Estimates, from a fitted model

Table. ML-estimated E_g [eV].
GdSnHgS4 1.99
Tl₂AlScTe₄ 0.96
YCuN₀.₀₈SeO₀.₉₂ 2.48
FeP₀.₉Nb₀.₁S₄ 1.65
NaZnAs2.55P0.45O9 (R32) 4.59
Zn₀.₇₂Cd₂.₂₈P₂ 0.84
YAg3S3 1.80
CuInSe0.89S1.11 1.22
Sc2HgSe4 1.01
LaMnSbTe 0.48
TlCrCu₂Se₄ 0.73
Li4TmGa3Se6S2 2.79
KAg₅(PS₄)₂ 2.56
CuAsPbS₂.₉₅O₀.₀₅ 1.58
KNa₃(IrO₃)₂ 0.36
Al₀.₅₆In₀.₀₃Ga₀.₃₉₇₇Ni₀.₀₁₂₃N 4.24
BaCa₂P₂ (P-3m1) 2.14
NaAl2AgGeSe6 2.48
Na₂In₂Sn₀.₂₅Ge₀.₇₅S₆ 3.03
La₁.₉₂Bi₀.₀₈O₃ 4.78
ZnSc₂S₂.₅Se₁.₅ 1.77
Cd4Fe6NO12 2.03
BrSAu 1.88
CuH7B5SeIN2 2.52